Neural-network predictions for known or invented materials.

Within ML-DFT-HSE06, a N dopant on an O site in germanium dioxide [P42/mnm] (remark: further charges may be stable) is found to have a (0/-1) level relative to the valence band maximum of 2.2 eV.